Machine-learning estimates for known or invented materials (not simulated directly)

At the ML model of the study of adsorption in HSE06 (starting from r2SCAN's structures) level, InTaAs (001) (P4/nmm) shows a DFT-HSE06 adsorption energy of atomic hydrogen of 0.0 eV.
At the ML-RPBE level, the (112) surface of Cu5Sn2S7 (C2) shows a DFT-RPBE adsorption energy E_ads of N of 1.9 eV.
At the ML-RPBE level, Sn2CoTa6 (0001) (P-62m) shows a DFT-RPBE adsorption energy E_ads of H of -1.1 eV.
According to an ML model of the study of adsorption in HSE06 (starting from r2SCAN's structures), InTiB (0001) (P-6m2) has a HSE06 adsorption energy of CO of -0.1 eV.
According to ML-r2SCAN meta-GGA, Al3Ni2Y2 (11-20) (P-3) has a H adsorption energy (r2SCAN) of -0.9 eV.
At the ML model of the study of adsorption in HSE06 (starting from r2SCAN's structures) level, Ga3Ba2Si (11-22) (P-6m2) shows a HSE06 adsorption energy of CO of -0.7 eV.
At the ML-RPBE level, GaV3 (100) (Pm-3n) shows a DFT-RPBE adsorption energy E_ads of C of 0.5 eV.
According to ML-r2SCAN meta-GGA, Pd5SbTe (001) (P4/mmm) has an O adsorption energy (r2SCAN) of 1.8 eV.
According to ML-RPBE, the (0001) surface of Ti2MgO (P63/mmc) has a DFT-RPBE adsorption energy E_ads of N of -2.6 eV.
At the ML-RPBE level, Y3GdBa7O11 (010) (Pmn21) shows a DFT-RPBE adsorption energy E_ads of H of -0.6 eV.
At the ML model of the study of adsorption in HSE06 (starting from r2SCAN's structures) level, AlNdO3 (121) (Pnma) shows a DFT-HSE06 adsorption energy of atomic hydrogen of 0.9 eV.
According to ML-r2SCAN meta-GGA, SrCsSe (021) (Cmcm) has a H adsorption energy (r2SCAN) of -0.4 eV.
At the ML-r2SCAN meta-GGA level, the (110) surface of PdZr2S4 (Fd-3m) shows a H adsorption energy (r2SCAN) of -0.1 eV.
According to an ML model of the study of adsorption in HSE06 (starting from r2SCAN's structures), SnGa8O14 (100) (C2/m) has a DFT-HSE06 adsorption energy of atomic hydrogen of 0.8 eV.
At the ML-r2SCAN meta-GGA level, the (102) surface of Co3Zn5 (P4/mmm) shows a F adsorption energy (r2SCAN) of -1.0 eV.
At the ML-RPBE level, MnCeNa2O4 (001) (P2/m) shows a DFT-RPBE adsorption energy E_ads of H of 0.1 eV.
At the ML-BEEF-vdW, on RPBE's structures level, IrRh3Ca2 (01-12) (R-3m) shows a ΔE_ads of H* (DFT, BEEF-vdW) of -0.7 eV.
According to an ML model of the study of adsorption in HSE06 (starting from r2SCAN's structures), Ir2PtNa2S6 (011) (C2/m) has a HSE06 adsorption energy of CO of -1.7 eV.
According to ML-RPBE, InWNb2 (112) (P4/mmm) has a DFT-RPBE adsorption energy E_ads of H of -0.9 eV.
At the ML-RPBE level, Rh6Cr5Mo (100) (P2/m) shows a DFT-RPBE adsorption energy E_ads of H of -0.6 eV.
At the ML-RPBE level, Zn3Au2 (131) (Fdd2) shows a DFT-RPBE OOH adsorption energy of 3.4 eV.
At the ML model of the study of adsorption in HSE06 (starting from r2SCAN's structures) level, IrTa2Mg6O12 (3-10) (P1) shows a DFT-HSE06 adsorption energy of atomic hydrogen of -0.9 eV.
At the ML-RPBE level, ScZnIrCo (110) (F-43m) shows a DFT-RPBE adsorption energy E_ads of H of -0.8 eV.
At the ML-RPBE level, Al4Pd3MgY2 (112) (P-4m2) shows a DFT-RPBE adsorption energy E_ads of O of -2.2 eV.